Surrogate-model predictions

| Formula | Symmetry | Case | Theory | Result |
|---|---|---|---|---|
| BeO | P63mc | interstitial Sb carrying total charge -1, wurtzite | estimated r2SCAN | migration energy 1.45 eV |
| Al2O3 | R-3c | Mn interstitial, q = 0, corundum | ML-estimated HSE06 | migration barrier 2.4 eV |
| monoclinic ZrO2 | - | 0 state of vacancy-mediated Se_O (V_O partner) | ML-estimated r2SCAN | long-range migration barrier 2.84 eV |
| SiC | - | Ta interstitial in charge state +2, 3C | surrogate HSE06 | rate-limiting migration barrier 1.85 eV |
| SnO2 | - | +2 state of N(i), rutile | ML-predicted r2SCAN | activation energy for migration 1.07 eV |
| zinc-blende CdTe | - | vacancy-mediated S_Te (V_Te partner) in the +1 charge state | ML-estimated r2SCAN | energy barrier for diffusion (excluding formation) 1.41 eV |
| Nb | Im-3m | N migration by the interstitial mechanism, bcc | surrogate r2SCAN | migration barrier 1.29 eV |
| zinc-blende GaAs | - | W(i), q = +2 | estimated r2SCAN | energy barrier for diffusion (excluding formation) 1.33 eV |
| BN | P63/mmc | Bi migration by the interstitial mechanism, hexagonal, charge 0 | surrogate r2SCAN | migration barrier 0.25 eV |
| ZnS | F-43m | silicon hopping via vacancies, zinc-blende, on Zn's site, paired with a vacancy of Zn, charge 0 | estimated r2SCAN | hopping barrier for long-range diffusion 2.06 eV |
| TiO2 | - | H in interstitial configuration in charge state -1, rutile | estimated r2SCAN | long-range migration barrier 0.7 eV |
| α-quartz GeO2 | - | vanadium interstitial migration, q=+5 | surrogate r2SCAN | migration barrier 1.25 eV |
| MgO | - | Lu on interstitial sites in charge state +3, rock-salt | ML-estimated r2SCAN | migration energy 2.36 eV |
| HfO2 | Pca21 | interstitial rhenium diffusion, polar orthorhombic, charge 0 | surrogate r2SCAN | hopping barrier for long-range diffusion 2.23 eV |
| Y2O3 | Ia-3 | interstitial Cu atoms in the +2 charge state, bixbyite | ML-r2SCAN | diffusion barrier 0.89 eV |
| LaAlO3 | R-3c | +3 state of Br on interstitial sites, rhombohedral | ML-estimated r2SCAN | energy barrier for diffusion (excluding formation) 2.08 eV |
| GaN | P63mc | H on interstitial sites with charge -1, wurtzite | surrogate r2SCAN | kinetic barrier to long-range diffusion 1.57 eV |
| WC-type TaN | - | K_N–V_N complex | ML-r2SCAN | hopping barrier for long-range diffusion 4.18 eV |
| YF3 | Pnma | O on the F site paired with a F vacancy in the +2 charge state, orthorhombic | ML-predicted r2SCAN | hopping barrier for long-range diffusion 0.53 eV |
| AlAs | F-43m | Cl migration by the vacancy mechanism, zinc-blende, on As's site, paired with a vacancy of As, charge -1 | ML-predicted r2SCAN | migration barrier 2.72 eV |
| Y3Al5O12 | - | S on interstitial sites in the +2 charge state, garnet | ML-HSE06 | hopping barrier for long-range diffusion 1.31 eV |
| Si2N2O | - | diffusing C interstitials carrying total charge -2, orthorhombic | ML-estimated r2SCAN | migration barrier 1.97 eV |
| GaSb | F-43m | C_Ga–V_Ga complex, q = +2, zinc-blende | ML-estimated HSE06 | hopping barrier for long-range diffusion 2.41 eV |
| In2O3 | Ia-3 | Fe in interstitial configuration with charge 0, bixbyite | estimated r2SCAN | hopping barrier for long-range diffusion 0.84 eV |